Approximate values from a learned model for real and hypothetical materials.

We ran ML-DFT-r2SCAN on the NaTl(10-10) surface (space group P63/mmc) and found that its WF is 2.66 eV.
We ran ML-r2SCAN on a learned potential's paths on iridium diffusing interstitially in GaSiIr (space group P6/mmm) (path: the easiest) and found that its migration energy ΔEm is 1.08 eV.
We ran ML-r2SCAN+rVV10 on cubic ScSe (100) on monoclinic TaSe3 (001) (remark: this method failed a lab check) and found that its ideal work of separation is 1.18 J/m^2.
When RaY2CoO5 (space group Pnma) is calculated with ML-DFT-HSE06, the high-frequency dielectric constant ε∞ is 4.17.
We ran ML-HSE06 + spin-orbit coupling on the junction between In0.25Ga0.75As0.3125P0.6875 and Ga0.25In0.75P, pseudomorphic on GaAs(001) (remark: this method failed a lab check) and found that its valence band offset (In0.25Ga0.75As0.3125P0.6875 relative to In0.75Ga0.25P) is 0.11 eV.
We ran ML-r2SCAN+rVV10 on Ba6La3In2Ga3Te16 (space group P21/c) and found that its CBM effective mass is 0.86 m_0.
When amorphous SiO2/HfO2 with an oxide layer of 50% Ge and 50% W is calculated with ML-DFT-r2SCAN (remark: a learned potential made the glass; this method failed a lab check; the HfO2 is largely crystalline), the Vt shift is -0.198 V.
We ran ML-DFT-r2SCAN on melt-quenched amorphous 52ZrO2·33WO3·11HfO2·4TeO2 (remark: a learned potential made the glass) and found that its ε(0) is 16.6.
We ran ML-DFT-HSE06 on a hafnium interstitial (Hf_i) in La4Hf3O12 (space group P1) (remark: further charges may be stable) and found that its (1+/0) level relative to the valence band maximum is 4.83 eV.
We ran ML-DFT-r2SCAN on Sr12Mg2ZnC12N24F6 (space group P21/c) and found that its hole effective mass is 4.0 m_0.
When I-42d CuBSe2(101) on Pbca HfO2(010), fit 3 is calculated with ML-r2SCAN+rVV10 (remark: this method failed a lab check), the ideal work of separation is 0.95 J/m^2.
We ran ML-DFT-r2SCAN on Sr2LaInO5 (space group Cmc21) and found that its low-frequency dielectric constant is 18.9.
When melt-quenched amorphous In10Ge33Se57 is calculated with ML-r2SCAN+rVV10 (remark: a learned potential made the glass), the density (d) is 4.85 g/cm3.
When VRhPt2 (space group P4/mmm) is calculated with ML-DFT-r2SCAN, the estimated band gap is 0.00 eV.
When amorphous B64Zn21Sn9Hf6 oxide is calculated with ML-DFT-r2SCAN (remark: a learned potential made the glass), the ε(0) is 7.42.
When the VRuAs(100) surface (space group Pnma) is calculated with ML-DFT-r2SCAN, the WF is 3.92 eV.
We ran ML-DFT-HSE06 on CsRb5BaGe8O20 (space group Cm) and found that its estimated band gap is 5.05 eV.
We ran ML-DFT-r2SCAN on a-ZrO2 with a crystalline TcZrC2 metal gate (remark: a learned potential made the glass; this method failed a lab check) and found that its effective workfunction Φ_eff is 4.08 eV.
We ran ML-DFT-r2SCAN on InVO2 (space group Pm) and found that its estimated band gap is 0.00 eV.
We ran ML-DFT-r2SCAN on the Li6UO6(11-20) surface (space group R-3m) and found that its E_vac − E_VBM is 5.08 eV.
When Rb2Pt3US6 (space group Fmmm) is calculated with ML-DFT-r2SCAN, the bulk modulus is 30.6 GPa.
We ran ML-DFT-r2SCAN on Y3TlN (space group Pm-3m) and found that its G is 70 GPa.
When Fm-3m Au(110) on C2/c SrSiO3(11-1) is calculated with ML-r2SCAN+rVV10 with HSE06 band edges (remark: this method failed a lab check), the n-type Schottky barrier height is 2.82 eV.
When SrPtSn4 (space group Cmcm) is calculated with ML-DFT-r2SCAN, the intraband plasma frequency is 4.52 eV.